Learned estimates of DFT results for real and hypothetical materials (not simulated directly):

With ML-r2SCAN, we obtain for ScPd6Be8 (space group R-3) an electrical resistivity at 300 K of 17.0 μΩ cm.

With ML-HSE06 with spin–orbit coupling, we obtain for InAs0.0625P0.9375/MgS0.25Se0.75 on InP(001) (remark: this method failed a lab check) a valence band lineup (InAs0.0625P0.9375 measured from MgS0.25Se0.75) of 1.45 eV.

With ML-r²SCAN with HSE06 band edges, we obtain for interstitial Li in CaH2 (space group Pnma) (in the growth that favours it most) (remark: further charges may be stable) a ΔHf (EF = E_VBM + Eg/2) of 0.44 eV.

Calculations on O on the Ca site in calcia (space group P6422, hexagonal) with ML-r²SCAN+rVV10 with HSE06 band edges (remark: further charges may be stable) yield a (0/-1) defect level above the top of the valence band of 1.86 eV.

Calculations on Ca3Ba2Cs2H8S2 (space group I4/mmm, tetragonal) with ML-r2SCAN yield an estimated E_gap of 2.96 eV.

Calculations on paired Au-on-Ga and Ga-on-Au antisites in GaAuSc (space group Pnma, orthorhombic) (charge: 0) with ML-r2SCAN yield a close anti-site pair energy of 0.66 eV.

Calculations on the Bi2Hf3(100) surface (space group Pnma, orthorhombic) with ML-r2SCAN yield a WF of 4.01 eV.

Calculations on V2NbSb3O12 (space group P2/c, monoclinic) with ML-G0W0 from HSE06 with spin-orbit coupling yield an estimated E_gap of 3.36 eV.

With ML-r²SCAN+rVV10, we obtain for the Cu3Au (111)/WSe2 monolayer contact an unrelaxed work of adhesion of 0.69 J/m².

Calculations on a single magnesium impurity atom in elemental tantalum (space group Im-3m, cubic) with ML-r2SCAN yield a solution energy relative to the elemental solute of 1.17 eV.

With ML-r²SCAN+rVV10, we obtain for CdAs2O6 (10-12) with an Au (111) overlayer (remark: this method failed a lab check) a work of separation per unit area of 0.76 J/m².

Calculations on the Al5Ni2Au3(11-20) surface (space group R-3m, rhombohedral) with ML-r2SCAN yield a ΔE_H2O* (r2SCAN) of -0.63 eV.

Calculations on the Bi2O2S (021)/Sb2Te3 (0001) heterointerface with ML-r²SCAN+rVV10 with HSE06 band edges yield a valence band lineup (Bi2O2S measured from Sb2Te3) of -0.58 eV.

With ML-r2SCAN, we obtain for the Fe7La2Sr3Si10(103) surface (space group I4/mmm, tetragonal) a surface energy γ of 1.14 J/m².

Calculations on Ru3Fe8Ta (space group P3m1, trigonal) with ML-r2SCAN yield a ħω_p of 2.54 eV.

Calculations on CoHf2O10P2 (space group P21/c, monoclinic) (temp. 300 K) with ML-r²SCAN+U yield a lattice thermal conductivity without isotope scattering of 3.6 W/(m·K).

Calculations on glassy SiMgOxNy (Si:Mg = 93:7, O:N = 85:15) with ML-r2SCAN (remark: a learned potential made the glass) yield an E_form of -2.57 eV per atom.

With ML-r²SCAN with HSE06's shift, we obtain for amorphous Ba86Nb14 oxide (remark: a learned potential made the glass; this method failed a lab check) an estimated Tauc gap of 3.93 eV.

Calculations on Ca2In4B6Sb3Te5 (space group R-3m) with ML-r²SCAN+rVV10 yield a ħω_p of 1.86 eV.

With ML-r2SCAN, we obtain for the Ti8Cs3O8N4(11-21) surface (space group P3, trigonal) a surface energy γ of 0.55 J/m².

Calculations on Hf5Si3 on AlGaN2(10-10) with ML-r²SCAN with HSE06 band edges (remark: this method failed a lab check) yield a Schottky barrier to the conduction band of 1.45 eV.

Calculations on an amorphous SiO2/HfO2 stack with an oxide layer whose cations are 75% tin and 25% germanium with ML-r2SCAN (remark: a learned potential made the glass; this method failed a lab check; the HfO2 is largely crystalline) yield a Vth shift of -0.036 V.

With ML-r2SCAN, we obtain for Ni4CaB4 (space group P42/n, tetragonal) an estimated E_gap of 0.00 eV.

With ML-r2SCAN, we obtain for Ga2Pt2PmN (space group I4/mmm, tetragonal) a modulus of rigidity of 47.7 GPa.

Calculations on C5H4CuN2O4 (space group P21/c) with ML-r²SCAN+rVV10 yield a compression modulus of 28.8 GPa.

With ML-r²SCAN+D3, we obtain for glassy Sb22Se4Te74 (remark: a learned potential made the glass) an E_form of 0.04 eV per atom.

Calculations on a crystalline ZrN gate electrode on a-HfSiO4, with 2 interfacial O atoms per nm² with ML-r2SCAN (remark: a learned potential made the glass; this method failed a lab check) yield an effective work function (EWF) of 4.17 eV.

Calculations on the MnNi2Se4(131) surface (space group C2/m, monoclinic) with ML-r2SCAN yield a WF of 5.32 eV.

Calculations on Ir2AlMg3 (space group Cmmm, orthorhombic) with ML-r2SCAN yield a ħω_p of 5.24 eV.

With ML-r²SCAN+D3, we obtain for glassy As28Ge21S35Se6Si10 (remark: a learned potential made the glass) an E_form of -0.19 eV per atom.

With ML-r2SCAN, we obtain for Sn2RuLa3 (space group Pnma, orthorhombic) a ħω_p of 1.47 eV.

With ML-r²SCAN+rVV10, we obtain for V2LuDyO8 (space group Pmn21, orthorhombic) a modulus of rigidity of 52 GPa.